Surrogate-model predictions for materials that may not exist (not first-principles results).

* AlTlP₂ (R3m, No. 160): ML-r2SCAN and r2SCAN+rVV10 static εr 13.4
* Mn₃Ac₂P₄O₁₈ (C2/c, No. 15): ML-r2SCAN+U+rVV10 and HSE06 static εr 10.9
* FeCa₃O₄ (Cmmm, No. 65): ML-r2SCANh static εr 18.4
* Nb₄MgLi₂O₈ (R3̄m, No. 166): ML-DFT-r2SCAN static εr 15.2